Surrogate-model predictions for materials that may not exist (not first-principles results):

Compound, Symmetry, Method, Volume [Å³ per atom]
monoclinic Co3Ir8, C2/m, ML-r²SCAN+rVV10, 13.2
orthorhombic VFe2TeSe3, Imm2, ML-r²SCAN, 24.2
trigonal Ir2Zn3Sn5, P3, ML-r²SCAN, 20.4
orthorhombic HoOsGa4, Pbam, ML-r²SCAN, 17.4